Q: What does ML-r²SCAN+rVV10 with HSE06 band edges give for a H interstitial in VCu3Te4 [P-43m] (remark: further charges may be stable)?
A: The E(+1/0) - E_VBM is 0.37 eV.

Task: estimate the ML-HSE06 result for interstitial S in Cd4BeS5 [I-4m2] (remark: further charges may be stable).
Answer: E(+1/0) - E_VBM 0.62 eV

Q: What does ML-DD-RSH-CAM give for a H interstitial in W2Sr3O9 [C2/c] (remark: further charges may be stable)?
A: The E(+1/0) - E_VBM is 4.53 eV.

Q: What does ML-HSE06 give for H on Se's site in Sr6SeS5 [C2/m] (remark: further charges may be stable)?
A: The E(+1/0) - E_VBM is 2.55 eV.

Q: What does ML-HSE06 give for Ga on O's site in PrAl22O34 [P1] (remark: further charges may be stable; 4f levels left out)?
A: The E(+1/0) - E_VBM is 0.78 eV.

Q: What does ML-DD-RSH-CAM give for Zr incorporated on the Y sublattice in ScY3O6 [R-3] (remark: further charges may be stable)?
A: The E(+1/0) - E_VBM is 6.60 eV.

Task: estimate the ML-r²SCAN with HSE06 band edges result for interstitial H in Ba4Sb6O19 [I23] (remark: further charges may be stable).
Answer: E(+1/0) - E_VBM 2.67 eV

Q: What does ML-r²SCAN with HSE06 band edges give for Al incorporated on the Zn sublattice in Zn2MgSe3 [Cc] (remark: further charges may be stable)?
A: The E(+1/0) - E_VBM is 2.78 eV.

Task: estimate the ML-DD-RSH-CAM result for a H interstitial in W2Li2O7 [P-1] (remark: further charges may be stable).
Answer: E(+1/0) - E_VBM 4.67 eV

Task: estimate the ML-DD-RSH-CAM result for P incorporated on the S sublattice in VCu2CsS4 [Ama2] (remark: further charges may be stable).
Answer: E(+1/0) - E_VBM 0.64 eV

Q: What does ML-HSE06 give for a H interstitial in Ru2Si3 [Pbcn] (remark: further charges may be stable)?
A: The E(+1/0) - E_VBM is 1.12 eV.

Task: estimate the ML-HSE06 result for a K vacancy defect in ordered K0.5Rb0.5Mg4P3 [Cmcm] (remark: further charges may be stable).
Answer: E(+1/0) - E_VBM 0.04 eV

Task: estimate the ML-HSE06 result for Ge on Bi's site in Sr3BiN [Pm-3m] (remark: further charges may be stable).
Answer: E(+1/0) - E_VBM 0.01 eV

Task: estimate the ML-DD-RSH-CAM result for Al incorporated on the Hf sublattice in Hf2CN4 [P-3m1] (remark: further charges may be stable).
Answer: E(+1/0) - E_VBM 0.39 eV

Q: What does ML-r²SCAN with HSE06 band edges give for Br on O's site in Sr6Pd5O15 [C2] (remark: further charges may be stable)?
A: The E(+1/0) - E_VBM is 1.39 eV.

Q: What does ML-r²SCAN with HSE06 band edges give for a S antisite on the Mg site in CdCr2MgS5 [P-6m2] (remark: further charges may be stable)?
A: The E(+1/0) - E_VBM is 0.61 eV.